ML-r²SCAN+rVV10 predicts that HgC2NF2Br2 (P-1) has a density of states effective mass of holes of 5.3 mₑ. ML-DFT (r2SCAN) gives Cs3YPa2O8 (P-3m1) a density of states effective mass of holes of 5.1 mₑ. ML-r²SCAN+rVV10 predicts that BaSr7Zn2Hg2As8 (P-6) has a density of states effective mass of holes of 0.79 mₑ. ML-r²SCAN+rVV10 predicts that C6H10MgN8O6 (P-1) has a density of states effective mass of holes of 10.2 mₑ. ML-DFT (r2SCAN) gives SrCaO2 (P3_121) a density of states effective mass of holes of 9.8 mₑ. ML-r²SCAN+rVV10 gives RbLaMgCl6 (P-31c) a density of states effective mass of holes of 18.1 mₑ. ML-r²SCAN+rVV10 gives Nd3NaGeSe7 (P6_3) a density of states effective mass of holes of 1.81 mₑ. ML-r²SCAN+rVV10 gives PtSnBr4 (P2/m) a density of states effective mass of holes of 2.59 mₑ. ML-r²SCAN+U predicts that Sr2FePO5 (Cmc2_1) has a density of states effective mass of holes of 9.8 mₑ. ML-DFT (r2SCAN) predicts that Be2Si2AsP3 (C2) has a density of states effective mass of holes of 0.85 mₑ. ML-DFT (r2SCAN) gives Nb3Al6V3Te18MoSe2 (Ima2) a density of states effective mass of holes of 2.75 mₑ. ML-DFT (r2SCAN) gives PbHNF2 (P2_1/m) a density of states effective mass of holes of 2.70 mₑ. ML-DFT (r2SCAN) gives Sr4CaAl2O8 (I4/mmm) a density of states effective mass of holes of 3.32 mₑ. ML-DFT (r2SCAN) predicts that Cs6CuB4O10 (P1) has a density of states effective mass of holes of 12.6 mₑ. ML-r²SCAN+rVV10 gives RuBr3 (Pmmn) a density of states effective mass of holes of 6.3 mₑ. ML-r²SCAN+U gives Sr14NiCrO16 (Pmmm) a density of states effective mass of holes of 5.5 mₑ. ML-DFT (r2SCAN) gives RhGeF6 (P-1) a density of states effective mass of holes of 13.2 mₑ. ML-DFT (r2SCAN) predicts that SrCd(MoO4)2 (C2/m) has a density of states effective mass of holes of 5.1 mₑ. ML-r²SCAN+rVV10 predicts that CuTiPSe5 (P-1) has a density of states effective mass of holes of 2.92 mₑ. ML-DFT (r2SCAN) predicts that Zn4(CN2)N2 (P2_12_12_1) has a density of states effective mass of holes of 3.15 mₑ. ML-r²SCAN+rVV10 predicts that CsKBa3As2WS12 (P-1) has a density of states effective mass of holes of 4.2 mₑ. ML-r²SCAN+U predicts that Rb2LiNi3O6 (P-1) has a density of states effective mass of holes of 8.0 mₑ. ML-r²SCAN+U+rVV10 gives K2CaF4 (P21) a density of states effective mass of holes of 17.9 mₑ. ML-r²SCAN+rVV10 gives C6H9KO8 (P2_1) a density of states effective mass of holes of 10.8 mₑ.